Ge4 Sc1 Sn2 V6 (P6/mmm) by ML-r2SCAN -> unscreened plasma frequency 2.3 eV
Al2 Ga8 Ge1 Mg2 Si1 (P1) by ML-r2SCAN -> unscreened plasma frequency 4.7 eV
Fe1 Ge3 Ni6 (P2₁/m) by ML-r2SCAN -> unscreened plasma frequency 3.1 eV
Ca1 La7 Pd12 Pt4 (P4mm) by ML-r2SCAN -> unscreened plasma frequency 3.3 eV
Ca3 Cu8 Sn4 Y2 Zr1 (Pmmn) by ML-r2SCAN -> unscreened plasma frequency 2.5 eV
Fe3Pd5 (P4/mmm) by ML-r2SCAN -> unscreened plasma frequency 6.1 eV
Np2 Pa1 Ru4 W2 (I4cm) by ML-r2SCAN -> unscreened plasma frequency 2.5 eV
Ag1 In4 La1 O4 (Cmmm) by ML-r2SCAN -> unscreened plasma frequency 3.0 eV
CaCuZnGe2 (I-4m2) by ML-r2SCAN -> unscreened plasma frequency 4.9 eV
Al6 Cu4 Mn1 Mo1 Ti6 (Cmmm) by ML-r2SCAN -> unscreened plasma frequency 2.4 eV
Cu3 Hf4 O12 Y1 (Im3̄) by ML-r2SCAN+U -> unscreened plasma frequency 1.1 eV
Ge1 Mg2 Pt4 Sn3 (P4̄m2) by ML-r2SCAN -> unscreened plasma frequency 5.0 eV
Ir2 La5 Sb1 (I4/mcm) by ML-r2SCAN -> unscreened plasma frequency 2.1 eV
Ru1 Sb3 Tb1 (Pm3̄m) by ML-r2SCAN -> unscreened plasma frequency 3.7 eV
Co4 Ge1 Pt1 (Amm2) by ML-r2SCAN -> unscreened plasma frequency 4.6 eV
Co4 Fe1 Zn2 (Cmmm) by ML-r2SCAN -> unscreened plasma frequency 6.0 eV
Eu1 Ga2 Ho1 Ir4 P2 (P3̄m1) by ML-r2SCAN -> unscreened plasma frequency 3.3 eV
Cu9 La1 Mg2 (P6₃/mmc) by ML-r2SCAN -> unscreened plasma frequency 3.8 eV
Ca4RhAg (P4/mmm) by ML-r2SCAN -> unscreened plasma frequency 3.1 eV
Hf2 Si1 Zn1 (Fm3̄m) by ML-r2SCAN -> unscreened plasma frequency 4.3 eV
Mg4 Pd7 Si6 (Im3̄m) by ML-r2SCAN -> unscreened plasma frequency 3.4 eV
Ag1 La1 Mg1 Pt1 (F4̄3m) by ML-r2SCAN -> unscreened plasma frequency 4.8 eV
In1 Y4 Zn1 (F4̄3m) by ML-r2SCAN, from the Fermi surface -> mean free-carrier plasma frequency ωpl 1.4 eV
In3 Mg12 Nb2 Pt3 (Immm) by ML-r2SCAN -> unscreened plasma frequency 2.8 eV
C1 N1 Sc3 Te1 (P3̄m1) by ML-r2SCAN -> unscreened plasma frequency 2.2 eV
Bi1 La1 Mg2 Zn1 (P4/mmm) by ML-r2SCAN+rVV10 -> unscreened plasma frequency 4.1 eV
Cu4GaZn2 (P4/nbm) by ML-r2SCAN -> unscreened plasma frequency 7.6 eV
Mn3 Mo2 Si1 (P6₃/mmc) by ML-r2SCAN -> unscreened plasma frequency 2.0 eV
HfTiGe2Sb2 (P4mm) by ML-r2SCAN -> unscreened plasma frequency 4.2 eV
BaV4As12 (P21/m) by ML-r2SCAN -> unscreened plasma frequency 1.3 eV
Au7 Mg12 Y2 (P6̄) by ML-r2SCAN -> unscreened plasma frequency 4.1 eV
Fe1 Ir1 Rh4 (Pmmm) by ML-r2SCAN -> unscreened plasma frequency 4.6 eV